formula & symmetry & functional & plasma frequency [eV] \\
\hline
Sr2Rh3Si5 & Ibam & ML-r²SCAN & 2.60 \\